Machine-learning estimates for real and hypothetical materials (not first-principles results):

formula; symmetry; system; theory; remark; result
amorphous Hf–Al–O–N (32.6 at.% Hf, 6.7 at.% Al, 31.6 at.% O and 29.1 at.% N); -; -; ML-r2SCAN+rVV10; a learned potential made the glass; volumetric mass density 9.22 g/cc
ScMgZrTi; P4mm; (101) surface; ML-r2SCAN; -; E_vac − E_F 3.55 eV
(0 0 1)-oriented cesium phosphate surface; Pnma; from the bulk band edges; ML-r2SCAN; -; E_vac − E_VBM 3.61 eV
Al₃Sc (111)/scheelite-type LiYF₄ (112); -; -; ML-r2SCAN+rVV10 with HSE06 band edges; -; electron barrier height 3.44 eV